Calculated results with some random noise added

When the N_O–Ta_Hf complex in ferroelectric orthorhombic HfO2 is calculated with approximate HSE06 (remark: some electrons of N_O–Ta_Hf(-3) may be the host's own; some electrons of N_O–Ta_Hf(-4) may be the host's own), the transition level (−3/−4) above E_v is 5.6 eV.